Mg migration by the vacancy mechanism in Mg3SiS5 (Pnma) (charge: 2, path: the easiest) was studied in ML-r2SCAN+rVV10 on a learned potential's paths, where its E_mig equals 0.74 eV.